NbNi6Co (P4/mmm) | ML-r²SCAN | bulk modulus 220 GPa
Cu4FeTiO6 (copper iron titanium oxide) (C2/m, no. 12) | ML-r2SCAN+U | magnetic ordering temperature in the mean-field approximation 45 K
Ag9 Ge6 Mg3 Pb2 Zr1 (P-4, no. 81) | ML-r²SCAN | Debye temperature TD 200 K
Pb2Bi2O5 (lead bismuth oxide) (P-1, no. 2) | ML-r²SCAN | speed of longitudinal sound waves 2.32 km/s
Rb2InIrO4 (P-3m1) | ML-r2SCAN with spin–orbit coupling | VB spin splitting 0.00 meV
Y4BiTe2Se (P2/m) | ML-r2SCAN+rVV10 | speed of longitudinal sound waves 4.19 km/s
vanadium(110)/ditantalum silicide (112) | ML-r2SCAN+rVV10 (remark: this method failed a lab check) | work of adhesion Wad (at most 2γ_metal) 4.77 J/m2
HfRuAs2 (hafnium ruthenium arsenide) (P4/nmm, no. 129) | ML-r²SCAN | bulk-to-shear modulus ratio 2.37